* sodium zinc antimonide [No. 61], (001) surface: ML-r²SCAN E_vac − E_VBM 2.94 eV
* RaSr2Zn3O6 [No. 194], (0001) surface: ML-r²SCAN E_vac − E_VBM 3.69 eV